Machine-learning estimates, not calculations

surrogate r2SCAN+rVV10 predicts that trigonal BaMg2Sb2(0001) on a rhombohedral Bi2Se3(0001) substrate has a separation work of 0.4 J/m^2.
surrogate r2SCAN+rVV10 predicts that CrB-type TaB(010) on a hexagonal Dy(10-10) substrate has a separation work of 3.7 J/m^2.
surrogate r2SCAN+rVV10 predicts that rhombohedral Ni3S2(10-11) on a tetragonal Si3Ge(210) [diamond structure (310)] substrate (remark: this method failed a lab check: work of separation) has a separation work of 1.5 J/m^2.
surrogate r2SCAN+rVV10 gives Cmcm Pd3S(110) on P63/mmc Be(0001) a separation work of 2.9 J/m^2.